A fitted model's guesses for possibly hypothetical materials:

Task: estimate the ML-r²SCAN result for a neutral Pt vacancy in LaPt2In in P63/mmc (Pt-rich).
Answer: energy of formation 1.32 eV

Task: estimate the ML-r²SCAN result for the (10-14) surface of K3(SiO3)F in R-3c (from the bulk band edges).
Answer: ionization potential 3.59 eV

Task: estimate the ML-r²SCAN+rVV10 with HSE06 band edges result for LaSF(001) on a rhombohedral Ga₂O₃(0001) substrate.
Answer: barrier height for holes going from LaSF to Ga₂O₃ 1.05 eV

Q: What does ML-r²SCAN with HSE06 band edges give for nickel substituting for indium in monoclinic InGeHS₃O₁₂ in Cm (in the growth that favours it most) (remark: further charges may be stable)?
A: The formation energy (E_F = E_g/2) is 0.44 eV.

Q: What does ML-HSE06 give for orthorhombic BaAlCl₅ (100) in P2₁2₁2₁ (from the bulk band edges)?
A: The ionization potential is 8.48 eV.

Q: What does ML-r²SCAN give for cubic Sc₄Al₅ZnFe₂ (210) in F4̄3m?
A: The WF is 3.77 eV.

Q: What does ML-r²SCAN give for orthorhombic MgHfSe₃ in Pnma?
A: The optical permittivity ε_opt is 7.99.

Task: estimate the ML-r²SCAN result for trigonal AcHf₂N₃ (101̄2) in P3̄m1.
Answer: WF 1.88 eV

Task: estimate the ML-r²SCAN with HSE06 band edges result for 3C-SiC(110) contacted by ZrRu₂ (remark: this method failed a lab check).
Answer: electron barrier height 0.52 eV

Task: estimate the ML-r²SCAN result for monoclinic Cs₄CdZnSn₂ in C2/m.
Answer: bulk modulus 11.4 GPa

Q: What does ML-r²SCAN give for cubic AcPd₃ in Pm3̄m?
A: The bulk modulus is 112 GPa.

Task: estimate the ML-RPBE result for the (110) surface of TiSi in F-43m.
Answer: H adsorption energy (RPBE) -0.20 eV

Q: What does ML-r²SCAN give for SrBi2AsPO9 in Pnma?
A: The conduction-band effective mass is 1.01 m_e.

Q: What does ML-r²SCAN give for hexagonal Rb₃MoO₄ (213̄0) in P6₃mc?
A: The surface energy per unit area is 0.25 J m-2.

Q: What does ML-r²SCAN with HSE06 band edges give for barium on the nickel site in rhombohedral Ba₂NiIrO₆ in R3̄m (in the growth that favours it most) (remark: further charges may be stable)?
A: The formation energy (E_F = E_g/2) is 4.21 eV.

Q: What does ML-r²SCAN give for F-terminated diamond(110) contacted by V₃Pt?
A: The interfacial energy γ is -2.16 J m-2.